Machine-learning estimates, not calculations

B1 MgO, F_O-K_i pair / ML-estimated HSE06 / binding energy for all-neutral constituents: 0.3 eV
zinc-blende InP, Hf on In's site next to I on P's site / ML-estimated HSE06 / binding energy at E_F = mid-gap: -0.7 eV
4H-SiC, interstitial N and B substituting for Si on neighbouring sites / ML-HSE06 / equilibrium binding energy at the conduction band's bottom: 0.38 eV
monoclinic ZrO2, substitutional barium on the zirconium sublattice next to a W_Zr substitution / ML-estimated HSE06 / binding energy (positive if they attract) (between neutral defects): 4.46 eV
wurtzite GaN in P63mc, fluorine atom occupying a nitrogen site next to a Nb_Ga substitution / ML-HSE06 / complex binding energy, F_N(+2) + Nb_Ga(+2) → F_N–Nb_Ga(+4): -1.85 eV
litharge-type SnO, As_O-W_Sn complex / surrogate HSE06 / binding energy when E_F lies at the valence band's top: 0.9 eV
diamond-cubic Ge, Bi occupying one Ge site and an interstitial Mn atom side by side / surrogate HSE06 / binding energy (Fermi level at the conduction band's bottom): 0.25 eV
β-Ga2O3 in C2/m, Na on Ga's site next to Nb on Ga's site / ML-predicted HSE06 / complex binding energy for total charge -1: 1.03 eV
HfZrO4 in Pc, P_Zr-V_Zr pair, an ordered alloy / surrogate HSE06 / binding energy (positive if they attract) (Fermi level at the host's own trapped hole's level): 0.68 eV
wurtzite AlN in P63mc, first-neighbour pair formed by a single Mn atom replacing Al and the Si_N substitutional defect / surrogate HSE06 / binding energy of the pair in charge state -2: -0.26 eV
monoclinic HfO2, Mo_Hf-O_Hf complex / ML-predicted HSE06 / energy lowering upon pairing, Mo_Hf(+1) + O_Hf(0) → Mo_Hf–O_Hf(+1): 0.6 eV
sapphire (Al2O3), substitutional Fe on the Al site as a nearest neighbour of substitutional C on the O site / ML-predicted HSE06 / binding energy of the +5 complex: 1.41 eV
cubic BN, Ca-on-B substitution paired with the Mn_B substitutional defect at nearest-neighbour distance / ML-estimated HSE06 / complex binding energy for total charge 0: 1.33 eV
α-quartz SiO2, Mg atom occupying a Si site next to a N atom at an interstitial site / estimated HSE06 / binding energy of the complex formed via Mg_Si(+1) + N_i(+1) → Mg_Si–N_i(+2): 2.7 eV
β-Si3N4, zinc in place of one silicon atom beside iron in place of one silicon atom / estimated HSE06 / fixed-charge binding energy (q = +1): 0.64 eV
silicon, Pd on Si's site next to Te on Si's site / surrogate HSE06 / binding energy (positive if they attract) (between neutral defects): 1.65 eV
zinc-blende GaAs, Ge on Ga's site next to Mg on Ga's site / ML-predicted HSE06 / fixed-charge binding energy for Ge_Ga(+1) + Mg_Ga(-1) → Ge_Ga–Mg_Ga(0): 0.29 eV
sinoite (Si2N2O), Ca on Si's site next to P on Si's site / ML-HSE06 / complex binding energy, Ca_Si(-2) + P_Si(+1) → Ca_Si–P_Si(-1): 2 eV
ceria (CeO2) in Fm-3m, Al_Ce-Sr_Ce complex / ML-predicted HSE06 / binding energy with the Fermi level at mid-gap: 0.21 eV
CuAu-I ordered InGaAs2 in P-4m2, O on the As sublattice directly beside an interstitial Mn atom, an ordered alloy / ML-HSE06 / binding energy when E_F lies at the valence band's top: -0.31 eV
zinc-blende SiGe, nearest-neighbour configuration of substitutional N on the Ge site and substitutional B on the Ge site, an ordered alloy / ML-HSE06 / binding energy of the complex formed via B_Ge(-1) + N_Ge(+1) → B_Ge–N_Ge(0): 0.17 eV
InGaZnO4 in P2/m, nearest-neighbour pair of substitutional Ga on the Zn site and Y on the In sublattice, an ordered alloy / ML-estimated HSE06 / binding energy in the neutral charge state: 0.04 eV
diamond, complex of Pt at a site normally held by C and Ti on the C sublattice at nearest-neighbour separation / ML-estimated HSE06 / complex binding energy with E_F at mid-gap: 1.68 eV
2H-WS2 in P63/mmc, K on the W sublattice in the first coordination shell of an extra O atom between lattice sites / ML-HSE06 / stabilization energy of the pair in K_W(-3) + O_i(0) → K_W–O_i(-3): 0.55 eV